Estimated by a model fitted to DFT

| Crystal | Symmetry | System | Theory | Result |
|---|---|---|---|---|
| anatase TiO2 | I41/amd, #141 | Lu_Ti-H_i pair | ML-HSE06 | association energy for (Lu_Ti-H_i)^0 formed from Lu_Ti^- + H_i^+ (positive = bound) 0.05 eV |
| monoclinic HfO2 | P21/c, #14 | Be_Hf-V_Hf pair | ML-predicted HSE06 | association energy for Fermi level at the conduction band minimum (positive = bound) -0.92 eV |
| bixbyite In2O3 | - | Cd_In-Ti_In pair | ML-HSE06 | association energy for neutral pair from neutral constituents (positive = bound) 2.43 eV |
| wurtzite AlN | P63mc | Si on N's site next to interstitial N | ML-HSE06 | association energy for (Si_N-N_i)^3+ formed from Si_N^2+ + N_i^+ (positive = bound) 3.2 eV |